Estimates for ideal, clean interfaces

| crystal | method | remark | work of separation [J/m²] |
|---|---|---|---|
| Fm-3m Pd(100) on Pnma IrSi(011) | ML-r2SCAN+rVV10 | - | 3.72 |
| film of Zr(0001) on ZrO2-ended cubic perovskite-type BaZrO₃(001) | ML-r2SCAN+rVV10 | this method failed a lab check: a work of adhesion's change between two substrates | 1.9 |
| PbZrO₃(001) covered by Pd₄S(001) | ML-r2SCAN+rVV10 | this method failed a lab check: work of separation | 1.52 |
| BaMoO₄(101) covered by Dy(0001) | ML-r2SCAN+rVV10 | this method failed a lab check: work of separation | 1.63 |